Estimates from a network trained on simulations:

## amorphous Si60Mo32Zr8 oxynitride with 34% N
ML-r2SCAN meta-GGA results
remark: a learned potential made the glass
low-frequency dielectric constant: 10.2

## RuNiW2(201) slab (P4/mmm)
ML-r2SCAN meta-GGA results
WF: 4.68 eV

## B11Ca4Fe81Ta4 metallic glass
ML-r2SCAN meta-GGA results
remark: a learned potential made the glass
density (d): 7.52 g/cc

## LaSrBa2N4 (P2/m)
ML-r²SCAN+rVV10 results
unscreened plasma frequency: 2.05 eV

## La2Hf2O7 (Cmc21)
ML-r2SCAN meta-GGA results
hole effective mass: 4.3 m₀

## Ni3ZnO4 (P4/mmm)
ML-r2SCAN meta-GGA results
average linear thermal expansivity at room temperature: 10.2 10⁻⁶/K

## MgCeNa2Te4 (P2/m)
ML-r²SCAN+rVV10 results
hole effective mass: 1.31 m₀

## Pd2Mn10Na3C6S17 (Amm2)
ML-r²SCAN+rVV10, quasi-harmonic to first order results
average linear CTE at room temperature (r2SCAN): 13.9 10⁻⁶/K